Cd8Se7S [F-43m] / ML-r2SCAN+rVV10 / shear modulus G 14.6 GPa
KCuSm2F9 [C2221] / ML-r2SCAN / shear modulus G 32.0 GPa
PbCr2S4 [Cccm] / ML-r2SCAN / shear modulus G 30.3 GPa
MgZr2 [I4/mmm] / ML-r2SCAN / shear modulus G 34.7 GPa
Mg2Zr7Ga6Fe6Co2 [P4/mmm] / ML-r2SCAN / shear modulus G 57 GPa
GaBiTe [P-6m2] / ML-r2SCAN+rVV10 / shear modulus G 13.4 GPa
Ca2Hf2NiSbP5 [P-6m2] / ML-r2SCAN / shear modulus G 48.6 GPa
Tl2Sr2CaCu2O8 [I4/mmm] / ML-r2SCAN / shear modulus G 53 GPa
K2Ta6V3Se11 [Amm2] / ML-r2SCAN+rVV10 / shear modulus G 41.7 GPa
Na3Al2As3 [Imma] / ML-r2SCAN+D4 / shear modulus G 19.6 GPa
Na2GaBS4 [I-4] / ML-r2SCAN+rVV10 / shear modulus G 15.3 GPa
Ni4Sb3P5 [R3] / ML-r2SCAN+rVV10 / shear modulus G 78 GPa